Estimates, from a fitted model

Columns: ML-estimated volume per atom V₀ [Å³]; ML-estimated Debye temperature [K]; ML-estimated enthalpy of formation from the elements [eV/at.]; ML-estimated thermal conductivity [W m⁻¹ K⁻¹]; ML-estimated bulk modulus [GPa]
BiCo3Al4O12: 9.24 635 -2.36 4.56 210
SmB2CPt2: 12.95 353 -0.64 13.3 220
Rb3B6F19 (Cmcm): 14.61 221 -3.15 2.02 13
Ag3LaK2Te4 (Pnma): 30.9 161 -0.92 0.495 30
Fe2BaP2I2O7: 17.74 290 -2.20 1.76 46
Ag2GeNSBrO4: 17.26 196 -0.84 0.69 32
BaY2Ge3O10 (P-1): 14.28 399 -2.83 2.19 100
Ir6Ga5C2: 13.48 257 -0.25 16.6 220